Estimates, from a fitted model

ML-estimated shear modulus [GPa]:
HoGe2Pt2 | 27.9
Ga3Pd | 40.7
CaMg1.98Cd0.02 | 20.9
Ba2CrAgO4 | 37.1
Ga0.2B0.015SbC0.817 | 18.7
Co0.03Fe0.97 | 79
Nd2SrGa2O7 | 82
ZrWFe | 70
As1.99P0.01O3 | 13.7
Co0.15Mn0.85O2 | 85
Ge8H7BrO | 11.5
KCaF3 (potassium calcium fluoride) | 28.1
In2TeO6 (indium tellurate) | 75
Nd2Ir3Mo4Al3 | 62
AgGe | 26.7
I5MgSm | 8.9